RbScSn2F8 (#2) | ML-r²SCAN | predicted VBM–CBM gap: 4.0 eV
CaMgGe2P4 (I-4) | ML-r²SCAN | predicted VBM–CBM gap: 1.4 eV
Mg3ZrBi3 (#64) | ML-r2SCAN+rVV10 | predicted VBM–CBM gap: 0.0 eV
CuAg3Al3 (#148) | ML-r²SCAN | predicted VBM–CBM gap: 0.0 eV
AgGa8Al5 (I-4) | ML-r²SCAN | predicted VBM–CBM gap: 0.0 eV
CdCu2GeAs4 (#121) | ML-r2SCAN+rVV10 | predicted VBM–CBM gap: 0.0 eV
Ti4AsTe5 (P42/mcm) | ML-vdW-DF3-opt2 | predicted VBM–CBM gap: 0.0 eV
MgWRh6 (#187) | ML-r²SCAN | predicted VBM–CBM gap: 0.0 eV
GaGeTaN4 (#76) | ML-r²SCAN | predicted VBM–CBM gap: 0.9 eV
Ba14CuSi7Ni3Te7Au42 (#166) | ML-r²SCAN | predicted VBM–CBM gap: 0.0 eV
Ge2WO5 (#14) | ML-r²SCAN | predicted VBM–CBM gap: 2.5 eV
MnRhAl2 (I4/mmm) | ML-r2SCAN+rVV10 | predicted VBM–CBM gap: 0.0 eV
Ca2NiCuAl4 (#38) | ML-r²SCAN | predicted VBM–CBM gap: 0.0 eV
Ag3Pd3Pt2 (#65) | ML-r²SCAN | predicted VBM–CBM gap: 0.0 eV
MgSi2 (#164) | ML-r2SCAN+D4 | predicted VBM–CBM gap: 0.0 eV
Zr3KS (Cmcm) | ML-r²SCAN | predicted VBM–CBM gap: 0.0 eV